ML-r²SCAN with HSE06 band edges gives Pd3Pb/Si(111), with segregated Se (remark: this method failed a lab check) an electron barrier of 0.48 eV.

ML-r²SCAN with HSE06 band edges gives Ti3Sb/Si(110) (remark: this method failed a lab check) an electron barrier of 0.30 eV.

ML-r²SCAN with HSE06 band edges gives TiB2/Si(110), with segregated Pt (remark: this method failed a lab check) an electron barrier of 0.62 eV.

ML-r²SCAN with HSE06 band edges gives ScRh/β-Ga2O3(100) (remark: this method failed a lab check) an electron barrier of 0.06 eV.

ML-r²SCAN with HSE06 band edges predicts that K/4H-SiC(000-1) (remark: this method failed a lab check) has an electron barrier of 3.13 eV.

ML-r²SCAN with HSE06 band edges predicts that Na/AlN(0001) (remark: this method failed a lab check) has an electron barrier of 1.66 eV.

ML-r²SCAN with HSE06 band edges gives Ti3AlC2/SiGe(110) (remark: this method failed a lab check) an electron barrier of 0.56 eV.

ML-r²SCAN with HSE06 band edges predicts that TaNi2Ga/Si(001) (remark: this method failed a lab check) has an electron barrier of 0.47 eV.

ML-r²SCAN with HSE06 band edges predicts that HfGe2/4H-SiC(0001) (remark: this method failed a lab check) has an electron barrier of 1.08 eV.

ML-r²SCAN with HSE06 band edges predicts that ZrVSi/InGaAs2(110) (remark: this method failed a lab check) has an electron barrier of -0.14 eV.

ML-r²SCAN with HSE06 band edges gives YB2/AlN(0001) (remark: this method failed a lab check) an electron barrier of 3.08 eV.

ML-r²SCAN with HSE06 band edges predicts that HfRh/InGaAs2(001) (remark: this method failed a lab check) has an electron barrier of -0.16 eV.

ML-r²SCAN with HSE06 band edges predicts that TiZn2 on InGaP2(001) (remark: this method failed a lab check) has an electron barrier of 0.73 eV.

ML-r²SCAN with HSE06 band edges predicts that MoAl5 on GaSb(110) (remark: this method failed a lab check) has an electron barrier of 0.32 eV.

ML-r²SCAN with HSE06 band edges predicts that SrSi on O-terminated diamond(111) (remark: this method failed a lab check) has an electron barrier of 3.03 eV.

ML-r²SCAN with HSE06 band edges gives Ti3Pt5/ZnS(001) (remark: this method failed a lab check) an electron barrier of 1.15 eV.